Estimates, from a fitted model

# ML-estimated volume per atom [Å³]; ML-estimated melting point [K]; ML-estimated highest phonon frequency [wavenumbers]
Zn4As3C3N3O13, 14.01, 872, 1829
Pt3Dy4Ce, 24.1, 1711, 170
La2PCl2 (space group P-3m1, no. 164), 28.1, 1419, 289
Sc0.7Hf0.3RhAs, 16.12, 1945, 287
LuY2ClO4 (space group P4/mmm, no. 123), 16.06, 2302, 640
LaCsF2S6, 25.2, 811, 575
Na2.7Li0.3Pr14Ru6O36 (space group R-3c, no. 167), 13.00, 1906, 741
C8Ti8Hg2N4S, 12.03, 1947, 1044
ErFe3O12Pr4, 12.55, 1986, 665
PbIrS3, 20.3, 1278, 382
RbGaBV2HO9, 12.80, 1063, 1795
SnS0.2Se1.8, 25.5, 904, 295
Mn2Re3Se6, 20.7, 1274, 279
CsDyH2C2SeO9, 13.86, 890, 2200
InGe2, 21.9, 569, 191
AsH8CNO4, 8.95, 426, 3078